Formula, Space group, Case, Functional, Remark, Result
ordered Ba0.5Sr0.5RuIrB2, #115, -, ML-r²SCAN, -, G 55 GPa
amorphous Si0.93H0.07 (ρ = 2.354 g/cm³), -, -, ML-r2SCAN+rVV10, a learned potential made the glass, elastic modulus 114 GPa
HfAs2Te6, C2/m, -, ML-r2SCAN+rVV10, -, estimated VBM–CBM gap 0.00 eV
BaCO3, #62, "La substituting for Ba (La_Ba), in the growth that favours it most", ML-r2SCAN with HSE06 band edges, further charges may be stable, formation energy ΔEf with the Fermi level at the center of the bandgap -0.15 eV